Machine-learning estimates, not calculations

formula & theory & remark & interfacial work of separation [J/m²] \\
\hline
film of orthorhombic W$_{2}$C(010) on B2 HoRh(110) & surrogate r2SCAN+rVV10 & - & 3.84 \\
Fm-3m LuS(100) on Pm-3m FeNi3(110) & surrogate r2SCAN+rVV10 & - & 2.53 \\
P4/mmm FePd(101) on P42/mmc PtS(100) & surrogate r2SCAN+rVV10 & this method failed a lab check: work of separation & 2.26 \\
Pb(111)–Y-terminated YB$_{2}$(11$\bar{2}$1) interface & surrogate r2SCAN+rVV10 & this method has passed no lab check, and failed one on pairs that react & 1.47 \\